Estimates from a network trained on simulations for materials that may not exist (not first-principles results).

At the ML-r2SCAN+rVV10 and r2SCAN level, hexagonal BaP (P-62m) shows a polaronic electron mass of 0.47 m_e.
At the ML-r²SCAN level, K3Nb3O6(BO3)2 (P31m) shows a polaronic electron mass of 1.55 m_e.
According to ML-r2SCAN+rVV10 and r2SCAN, tetragonal Rb2ZnGeTe4 (I-42m) has a polaronic electron mass of 0.348 m_e.
At the ML-r²SCAN level, tetragonal Ba7NiPt6O20 (P4/nbm) shows a polaronic electron mass of 3.84 m_e.